Estimates, from a fitted model

# ML-estimated lattice parameter c [Å]; ML-estimated maximum zone-centre phonon frequency [cm⁻¹]; ML-estimated elastic modulus [GPa]
rhombohedral BeNa4As2 (R-3m) | 25.38 680 30.8
hexagonal PtAlLu (P-62m) | 3.972 300 108
tetragonal CdLaSrBO5 (P4bm) | 6.95 1200 115
hexagonal Ti2PN (P63/mmc) | 12.48 570 312
rhombohedral Cs0.6K0.4ErTe2 (R-3m) | 28.32 150 43.9
tetragonal WCr2S6 (P42/mnm) | 10.19 440 93
tetragonal LaFe1.92Ni0.08Si2 (I4/mmm) | 11.54 390 178
tetragonal Ni4AlYb7Ge12 (P4/m) | 4.440 300 110
hexagonal ZnGdGe (P6/mmm) | 6.02 250 125
tetragonal PrLiF4 (I41/a) | 10.34 450 87
rhombohedral PdFeF6 (R-3) | 14.02 560 59
Tm4Eu2As5 (P-3m1) | 10.28 200 110
rhombohedral Rh3Ge2S2 (R-3m) | 12.63 400 172
tetragonal CeFe1.7Pd0.3Si2 (I4/mmm) | 10.51 420 176
Ba3TmB1.2Nd1.8O9 (P63cm) | 10.76 1100 120
RbAlTe4 (P4/nbm) | 8.01 320 26.4